Surrogate-model predictions for real and hypothetical materials.

* AgLiHgCaTe4 (space group I-4), interstitial H: an ML model of the study of a defect (r2SCAN, against HSE06's band edges) (remark: further charges may be stable) formation energy of the defect with the Fermi level at mid-gap, under growth conditions that favour it 1.31 eV
* MoSeS (space group #187), N dopant on a Se site, in the growth that favours it most: ML-r2SCAN+rVV10 with HSE06 band edges (remark: further charges may be stable) defect formation energy at mid-gap 1.23 eV
* SnZn2O4 (space group #74), Al dopant on a Zn site, in the growth that favours it most: ML-r2SCAN with HSE06 band edges (remark: further charges may be stable) defect formation energy at mid-gap -1.01 eV
* HfInCsF6 (space group #149), H interstitial, in the growth that favours it most: ML-r2SCAN with HSE06 band edges (remark: further charges may be stable) defect formation energy at mid-gap 1.60 eV
* IrP2 (space group #14), H interstitial, in the growth that favours it most: ML-r2SCAN with HSE06 band edges (remark: further charges may be stable) defect formation energy at mid-gap 1.81 eV
* MoTbO4Br (space group #2), N dopant on a Br site, in the growth that favours it most: ML-r2SCAN+rVV10 with HSE06 band edges (remark: further charges may be stable) defect formation energy at mid-gap 3.61 eV
* defect chalcopyrite Al2ZnTe4, Ti dopant on an Al site, in the growth that favours it most: ML-r2SCAN+rVV10 with HSE06 band edges (remark: further charges may be stable) defect formation energy at mid-gap 1.15 eV
* CaSiB2O6 (space group #148), Li dopant on a Ca site, in the growth that favours it most: ML-r2SCAN with HSE06 band edges (remark: further charges may be stable) defect formation energy at mid-gap 0.02 eV
* Zn8Se7S (space group F-43m), Br on Se's site: an ML model of the study of a defect (r2SCAN, against HSE06's band edges) (remark: further charges may be stable) formation energy of the defect with the Fermi level at mid-gap, under growth conditions that favour it 0.05 eV
* Sr2MgTeO6 (space group C2/m), Mg on Sr's site, in the growth that favours it most: ML-r2SCAN with HSE06 band edges (remark: further charges may be stable) defect formation energy at mid-gap 1.59 eV
* TaON (space group #14), Er dopant on a Ta site, in the growth that favours it most: ML-r2SCAN with HSE06 band edges (remark: further charges may be stable) defect formation energy at mid-gap 3.83 eV
* MgZnSe2 (space group P-4m2), F on Se's site: an ML model of the study of a defect (r2SCAN+rVV10, against HSE06's band edges) (remark: further charges may be stable) formation energy of the defect with the Fermi level at mid-gap, under growth conditions that favour it 1.24 eV
* AsEuO4 (space group #15), F interstitial, in the growth that favours it most: ML-r2SCAN with HSE06 band edges (remark: further charges may be stable) defect formation energy at mid-gap 2.22 eV
* Ge2TeSe (space group Pm), interstitial S: an ML model of the study of a defect (r2SCAN+rVV10, against HSE06's band edges) (remark: further charges may be stable) formation energy of the defect with the Fermi level at mid-gap, under growth conditions that favour it 1.38 eV
* SnZnAg2Te3S (space group #8), H interstitial: an ML model of the study of a defect (r2SCAN+rVV10, against HSE06's band edges) (remark: further charges may be stable) formation energy of the defect with the Fermi level at mid-gap, under growth conditions that favour it 1.39 eV
* Ag3In4Zn8NaSe16 (space group #108), Ag antisite on the Zn site, in the growth that favours it most: ML-r2SCAN+rVV10 with HSE06 band edges (remark: further charges may be stable) defect formation energy at mid-gap 0.27 eV